compound & symmetry & method & E$_g$ (r2SCAN, no SOC) [eV] \\
\hline
monoclinic Sn$_2$Hf$_3$K$_{10}$Te$_5$S$_{10}$ & C2/m & ML-r2SCAN & 1.37 \\
La2ScRhO6 & P21/c & ML-r2SCAN & 2.11 \\
monoclinic VSrNaS$_4$ & P2$_1$/m & ML-r2SCAN & 1.59 \\
monoclinic TlSi$_3$C$_3$N & Pm & ML-r2SCAN & 1.25 \\
hexagonal NiMg$_2$Li$_{18}$O$_{12}$ & P6$_3$/m & ML-r2SCAN & 2.29 \\
LaBi3Te6 & P21/m & ML-r2SCAN & 0.96 \\
Ag2CdGeTe3Se & Cm & ML-r2SCAN & 0.21 \\
triclinic C$_8$H$_{20}$Te$_2$Si$_2$ & P$\bar{1}$ & ML-r2SCAN & 3.38 \\
C28H26Cl6O4Pt & P-1 & ML-r2SCAN & 1.70 \\
Ba5TeS4 & I4/m & ML-r2SCAN & 2.22 \\
monoclinic La$_2$CaGeO$_6$ & P2$_1$/c & ML-r2SCAN & 5.01 \\
monoclinic In$_3$YS$_6$ & P2$_1$/m & ML-r2SCAN & 1.57 \\
triclinic C$_{10}$H$_4$Fe$_2$O$_7$Se & P$\bar{1}$ & ML-r2SCAN & 2.66 \\
tetragonal Ti$_2$Ba$_3$O$_7$ & I4/mmm & ML-r2SCAN & 2.32 \\
monoclinic C$_6$H$_{15}$F$_3$O$_{10}$P$_2$ & P2$_1$ & ML-r2SCAN & 6.51 \\
orthorhombic RbTaP$_4$O$_{13}$ & P2$_1$2$_1$2$_1$ & ML-r2SCAN & 4.24 \\
triclinic C$_{20}$H$_{20}$CdI$_2$O$_8$ & P$\bar{1}$ & ML-r2SCAN & 2.97 \\
C2H6F3NOSi & P21/c & ML-r2SCAN & 6.47 \\
triclinic YRb$_{10}$K$_3$Fr$_2$Br$_{18}$ & P$\bar{1}$ & ML-r2SCAN & 4.77 \\
orthorhombic AgWO$_6$As & P2$_1$2$_1$2$_1$ & ML-r2SCAN & 2.08 \\
OsGeS4 & C2/m & ML-r2SCAN & 0.75 \\
CuLuW2O8 & P-1 & ML-r2SCAN & 1.21 \\
C14H18O6 & P-1 & ML-r2SCAN & 3.10 \\
monoclinic K$_2$CsSbBr$_6$ & P2$_1$/c & ML-r2SCAN & 3.37 \\
OsSi15B8P8 & C2 & ML-r2SCAN & 0.54 \\
tetragonal Sb$_3$CF$_5$ & P4/m & ML-r2SCAN & 2.91 \\
Ba3SrGe2O6 & P-3m1 & ML-r2SCAN & 2.58 \\
monoclinic PtPbLi$_4$O$_6$ & C2 & ML-r2SCAN & 2.17 \\
orthorhombic TiZrRbN$_3$ & Cmcm & ML-r2SCAN & 1.27 \\
(C10H10N2Br)(AsF6) & C2/m & ML-r2SCAN & 3.40 \\
Cu2ScGaS4 & I-4 & ML-r2SCAN & 1.63 \\
rhombohedral Ge$_2$S$_3$ & R$\bar{3}$ & ML-r2SCAN & 1.92 \\